## AcReH9 (P63/mmc)
ML-r²SCAN results
MFA critical temperature Tc: 164 K

## cubic RbTaBr6 (F-43m)
ML-r²SCAN+rVV10 results
estimated minimum vertical band gap in the presence of SOC: 2.00 eV